Rb2SiP2 (ML-estimated electron effective mass: 0.62 m0)
Inset: Cd2Si (Fm-3m); ML-estimated electron effective mass = 0.08 m0.